Estimated by a model fitted to DFT

{"compound": "ordered Hf₀.₅Zr₀.₅O₂", "space_group": "Pc", "system": "Sc_Zr–Ba_Hf center, ordered arrangement of the alloy atoms", "method": "ML-estimated hybrid DFT (HSE06)", "E_b ((Ba_Hf-Sc_Zr)⁻¹ from Ba_Hf⁰ + Sc_Zr⁻¹, positive = bound) [eV]": 0.47}
{"compound": "monoclinic HfO₂", "system": "Oᵢ–V_Hf center", "method": "surrogate hybrid DFT (HSE06)", "E_b ((V_Hf-Oᵢ)⁺¹ from V_Hf⁰ + Oᵢ⁺¹, positive = bound) [eV]": 2.09}
{"compound": "cubic diamond (C)", "system": "Pd_C–Be_C center", "method": "ML-estimated hybrid DFT (HSE06)", "remark": "shallow levels aren't counted", "trap level E_t − E_v (-1/-2) [eV]": 4.74}
{"compound": "monoclinic ZrO₂", "system": "Niᵢ–Si_Zr center", "method": "ML-hybrid DFT (HSE06)", "E_b ((Si_Zr-Niᵢ)⁻² from Si_Zr⁻² + Niᵢ⁰, positive = bound) [eV]": 1.28}